ML-r2SCAN predicts that AlIrTa (P-62m, hexagonal) has a VLT (10 nm film) of 16.6 %. ML-r2SCAN gives Co3Si6Ir4Pt2 (P-6m2, hexagonal) a VLT (10 nm film) of 27.2 %. ML-r2SCAN gives Rh2Ir3Ni4In9 (P63/mmc, hexagonal) a VLT (10 nm film) of 30.4 %. ML-r2SCAN predicts that Na2N (Fmmm) has a VLT (10 nm film) of 91 %.